Predictions of a model fitted to DFT for real and hypothetical materials (not calculations)

tetragonal Co2B(110) grown on body-centered cubic Ta(110) by ML-r2SCAN+rVV10 → contact potential -0.2 eV
Pnma IrSi(101) on Pbcn W2C(010) by ML-r2SCAN+rVV10 → contact potential 0.4 eV
CsCl-type PrMg(111) grown on cubic LaPd3(110) by ML-r2SCAN+rVV10 → contact potential -1.6 eV
body-centered cubic Na(100) grown on hexagonal Zr(0001) by ML-r2SCAN+rVV10 → contact potential -1.7 eV
cubic ZrRh3(100) grown on tetragonal Nb3Si2(110) by ML-r2SCAN+rVV10 → contact potential 0.2 eV
hexagonal NbSe2(0001) grown on B1 NdTe(100), coincidence cell 2 by ML-r2SCAN+rVV10 → contact potential 2.7 eV
NaCl-type TbAs(100) grown on hexagonal LaGa2(10-11) by ML-r2SCAN+rVV10 → contact potential 0.3 eV
orthorhombic ZrGe2(010) grown on tetragonal FeNi(001) by ML-r2SCAN+rVV10 → contact potential -0.1 eV